Surrogate-model predictions

Crystal, Theory, Remark, Work of separation W_sep [J/m^2]
Mg(10-10)/FePt(101) stack, ML-predicted r²SCAN+rVV10, -, 2.73
I4/mcm Zr2Ni(211) on Pnma BaH2(001), ML-predicted r²SCAN+rVV10, this method failed a lab check: work of separation, 1.5
Ti3AlN(111)/Ni(100) stack, ML-predicted r²SCAN+rVV10, -, 5.12
SiTe2(0001)/BaSe(100) stack, ML-predicted r²SCAN+rVV10, this method failed a lab check: work of separation, 0.44
hexagonal NbN(10-10)/ZrRh3(111) stack, ML-predicted r²SCAN+rVV10, -, 2.97
KCl(100)/SiC(100) (F-43m) stack, ML-predicted r²SCAN+rVV10, -, 0.61
Hf(10-10)/SrY2O4(100) stack, ML-predicted r²SCAN+rVV10, this method failed a lab check: work of separation, 1.56
Ir(111)/Nb5Te4(110) stack, ML-predicted r²SCAN+rVV10, -, 2.47
ThNi2(10-11)/NbAs(101) stack, ML-predicted r²SCAN+rVV10, -, 2.95
La2BiO2(103)/GdNbO4(010) stack, ML-predicted r²SCAN+rVV10, this method failed a lab check: work of separation, 0.96
Ca(001) on HfO2(001) (tetragonal zirconia structure), ML-predicted r²SCAN+rVV10, this method failed a lab check: a work of adhesion's change between two substrates, 1.47
Au(111)/PrHg(110) stack, ML-predicted r²SCAN+rVV10, -, 2.41
Sr(10-10)/LuPd(111) stack, ML-predicted r²SCAN+rVV10, -, 1.77
P63/mmc Sr(0001) on P63/mmc Dy(10-10), ML-predicted r²SCAN+rVV10, -, 1.2
Ti2AlN(0001)/Ga4GeO8(001) stack, ML-predicted r²SCAN+rVV10, this method failed a lab check: work of separation, 4.2
Ni(100)/HoS(100) stack, ML-predicted r²SCAN+rVV10, -, 2.33
Fd-3m C(111) on R-3m NaScO2(10-14), ML-predicted r²SCAN+rVV10, -, 0.81
PdGa(110)/WSi2(001) stack, ML-predicted r²SCAN+rVV10, -, 3.05
RhTe(10-11)/CaTi2O4(001) stack, ML-predicted r²SCAN+rVV10, -, 1.47
Ce(001)/TiAl-terminated Ti3AlC(001) (antiperovskite structure), ML-predicted r²SCAN+rVV10, "this method has passed no lab check, and failed one on pairs that react", 2.4
DyH2(111)/fcc Co(110) stack, ML-predicted r²SCAN+rVV10, -, 2.52
ZrSiSe(001)/LiPb(11-20) stack, ML-predicted r²SCAN+rVV10, -, 0.63
LiGa(111)/Ge2ON2(110) stack, ML-predicted r²SCAN+rVV10, this method failed a lab check: work of separation, 2.32
FePd(101)/Mg4Ta2O9(0001) stack, ML-predicted r²SCAN+rVV10, this method failed a lab check: work of separation, 0.96